MgAl2NiO6 (P1, no. 1)
functional: ML-r2SCAN+U
band-gap shift per unit pressure: 10 meV/GPa